Estimates, from a fitted model

ML-estimated thermal conductivity [W m⁻¹ K⁻¹]:
Li0.63Ag0.37InSe2: 1.21
Dy2Se5O13: 1.48
K5SiP3: 1.25
SrMgC2O6: 3.14
Eu2Y2VSb4: 1.83
GaGeTe3: 1.04
Sr2HgF6: 1.76
Cd0.83Be0.17Te (space group No. 216): 1.74
Cs7Ti4BiSe4S18: 0.56
Al5Fe3O12: 9.1
Sr3Bi0.05Ir1.95O7: 2.50
K2Y2S2Br2O9: 1.68
CsBaI3: 0.56
CoSi2O5: 4.52
NdAsS: 2.26
K8TiAs4: 0.87
TlS0.05Se0.95 (space group No. 160): 0.380
MnGeTe3: 1.20
Rb3Bi2I6Br3 (space group No. 164): 0.238
CaS2: 3.46
Hg3GeS5: 0.73
CuSi4H6O6: 3.00
NaGaSe2: 1.62
Ag6I4O: 0.252